Surrogate-model predictions

Calculations on MAX-phase Zr2InN(0001) on orthorhombic SiS2(010) with estimated r²SCAN+rVV10 (remark: this method failed a lab check: work of separation) yield a work of separation of 2.25 J/m². Calculations on orthorhombic SnS(100) on cubic CdS(110) with estimated r²SCAN+rVV10 yield a work of separation of 0.31 J/m². With estimated r²SCAN+rVV10, we obtain for orthorhombic NiSi(111) on cubic Cs2TeCl6(110) (remark: this method failed a lab check: work of separation) a work of separation of 0.75 J/m². With estimated r²SCAN+rVV10, we obtain for hexagonal Ti(0001) on cubic HfB12(111) a work of separation of 8.65 J/m². Calculations on a CuZn(110) coating on layered boron nitride-structured BN(0001) with estimated r²SCAN+rVV10 (remark: this method failed its lab check) yield a work of separation of 0.37 J/m². With estimated r²SCAN+rVV10, we obtain for I41/amd YSi2(001) on Fm-3m NaCl(100) (remark: this method failed a lab check: work of separation) a work of separation of 0.38 J/m². With estimated r²SCAN+rVV10, we obtain for trigonal Ti2O(0001) on t-ZrO2(001) (remark: this method failed a lab check: work of separation) a work of separation of 3.65 J/m². Calculations on P63/mmc LiO(0001) on Pnma YScO3(110) with estimated r²SCAN+rVV10 yield a work of separation of 1.41 J/m². With estimated r²SCAN+rVV10, we obtain for orthorhombic CaSnO3(100) on tetragonal Si3Ge(112) [diamond structure (110)] a work of separation of 2.43 J/m². With estimated r²SCAN+rVV10, we obtain for CsCl-type TiTc(100) on hexagonal WN(10-10) a work of separation of 3.54 J/m². Calculations on rhombohedral CuRhO2(10-11) on tetragonal Cu2S(101) with estimated r²SCAN+rVV10 yield a work of separation of 1.42 J/m². With estimated r²SCAN+rVV10, we obtain for monoclinic HfO2(10-1) on tetragonal GeO2(101) a work of separation of 1.8 J/m². Calculations on P-3m1 Ag2BaS2(0001) on I4/mcm BaTe2(100) with estimated r²SCAN+rVV10 yield a work of separation of 0.62 J/m². With estimated r²SCAN+rVV10, we obtain for cubic LuS(100) on cubic BaSnO3(110) (remark: this method failed a lab check: work of separation) a work of separation of 2.72 J/m². Calculations on MgCu2-type YPt2(111) on tetragonal Pt3Ge(101) with estimated r²SCAN+rVV10 yield a work of separation of 4.15 J/m². With estimated r²SCAN+rVV10, we obtain for hexagonal Dy(10-11) on tetragonal CoGa3(001) a work of separation of 3.05 J/m². Calculations on Fm-3m Co2FeAl(100) on I4/mmm Ba2ZrS4(001) with estimated r²SCAN+rVV10 (remark: this method failed a lab check: work of separation) yield a work of separation of 1.43 J/m². Calculations on cubic LaPb3(100) on hexagonal Be(10-10) with estimated r²SCAN+rVV10 yield a work of separation of 2.12 J/m². With estimated r²SCAN+rVV10, we obtain for fcc Cu(111) on cubic BeS(111)B (remark: this method failed a lab check: work of separation) a work of separation of 1.19 J/m². With estimated r²SCAN+rVV10, we obtain for orthorhombic CaZrO3(010) on half-Heusler LiAlGe(110) a work of separation of 1.13 J/m². Calculations on rhombohedral NiS(02-21) on B1 HoS(100) with estimated r²SCAN+rVV10 yield a work of separation of 1.68 J/m². With estimated r²SCAN+rVV10, we obtain for cubic Co2MnGa(110) on trigonal Co2AlSi2(11-20) a work of separation of 3.93 J/m². Calculations on cubic TiC(100) on cubic TiW(100) [bcc (100)] with estimated r²SCAN+rVV10 yield a work of separation of 4.95 J/m². With estimated r²SCAN+rVV10, we obtain for orthorhombic WTe2(001) on cubic ThN(111) a work of separation of 1.88 J/m². Calculations on cubic LaSb(100) on orthorhombic K2S3(010) with estimated r²SCAN+rVV10 (remark: this method failed a lab check: work of separation) yield a work of separation of 0.51 J/m². Calculations on an Y(0001) coating on MgO(110) with estimated r²SCAN+rVV10 (remark: this method failed a lab check: a work of adhesion's change between two substrates) yield a work of separation of 2.32 J/m². Calculations on P-3m1 PtTe2(0001) on Pm-3m LiTl(110) with estimated r²SCAN+rVV10 yield a work of separation of 0.84 J/m². Calculations on cubic LuS(100) on anti-ThCr2Si2-type La2BiO2(101) with estimated r²SCAN+rVV10 yield a work of separation of 1.49 J/m². Calculations on a Sr(111) coating on N-terminated Ta2N(0001) with estimated r²SCAN+rVV10 (remark: this method has passed no lab check, and failed one on pairs that react) yield a work of separation of 2.33 J/m². With estimated r²SCAN+rVV10, we obtain for P63/mcm Nb5N6(10-10) on Cmce Ta3I7(001) (remark: this method failed a lab check: work of separation) a work of separation of 0.88 J/m². Calculations on cubic TiRu(110) on rhombohedral MoB2(01-12) with estimated r²SCAN+rVV10 yield a work of separation of 4.07 J/m². With estimated r²SCAN+rVV10, we obtain for Pb(111) on Ta2C(01−12) (anti-CdI2 structure) (remark: this method has passed no lab check, and failed one on pairs that react) a work of separation of 2.3 J/m².